This document contains no calculations or measurements, only machine-learned estimates of what each named method would give. Some random noise has been added.

The work of separation after relaxation obtained with ML-DFT (r2SCAN) for an interface holding 10.3 atoms/nm² of chlorine between Sr(111) and Ta-ended Ta2N(10-11) (remark: not checked against measurements) is 0.9 J/m2.
The predicted relaxed work of separation for the interface between Zn(0001) and B-ended W2B(001) containing a sheet density of 1.2e15 fluorine atoms per cm² (remark: not checked against measurements), using ML-DFT (r2SCAN), is about 0.2 J/m2.
In ML-DFT (r2SCAN), the work of separation after relaxation associated with an overlayer of TiN(001) on PtSi(011) with 1.3e15 atoms/cm² of carbon at the buried interface (remark: not checked against measurements) is about 0.0 J/m2.
Using ML-DFT (r2SCAN), we find that the interfacial work of separation (both surfaces relaxed, impurity retained by the one that binds it more strongly) for the Pd(001)/W-ended W2B(001) interface with 4.9 atoms/nm² of sulfur (remark: not checked against measurements) is 2.2 J/m2.
Estimated film-substrate work of separation (including relaxation, with the impurity remaining on the surface where it is more stable) for the interface between Sn(100) and CaF2(111) containing a sheet density of 3.5e14 sulfur atoms per cm² (remark: this method failed a lab check: a work of adhesion's change between two substrates) (ML-r²SCAN+rVV10): 0.3 J/m2.
Going by ML-r²SCAN+rVV10, the work of separation (relaxed, with the impurity staying on whichever surface gives the lower energy) for the In(101)/C54-type TiSi2(010) interface after the addition of hydrogen at 3.7 atoms per nm² (remark: this method has passed no lab check, and failed one on pairs that react) should be 1.6 J/m2.
For the Cu(111)/Ru-ended RuSi(111) stack with a sheet density of 8.8e14 oxygen atoms per cm² between the layers (remark: this method has passed no lab check, and failed one on pairs that react), the relaxed separation work expected from ML-r²SCAN+rVV10 is about 1.7 J/m2.
With exchange and correlation described by ML-DFT (r2SCAN), the relaxed adhesion energy (work per area to split the interface, minimized over which surface keeps the impurity) for the NiAl(110)/YOF(0001) interface after the addition of sulfur at 6.0 atoms per nm² (remark: not checked against measurements) is 0.0 J/m2.
System: Pt(001) on SrMoO4(112) with 1.00 ML of oxygen where the two meet (remark: not checked against measurements); functional: ML-DFT (r2SCAN); relaxed separation energy per unit area: about 0.06 J/m2.
For the work of adhesion (energy per area to part the interface into relaxed surfaces, leaving the impurity where the energy is lower) of Cu(111)/NaTaO3(010) with 0.13 ML of chromium between film and substrate (remark: not checked against measurements), ML-DFT (r2SCAN) yields 1.1 J/m2.
Note that the ML-r²SCAN+rVV10 relaxed separation work (lower of the values for leaving the impurity on the film or on the substrate) for Rh(111) in contact with rutile-type TiO2(101) across an interface containing sulfur impurities at 6.0e14 cm⁻² (remark: this method failed a lab check: a work of adhesion's change between two substrates) is 0.43 J/m2.
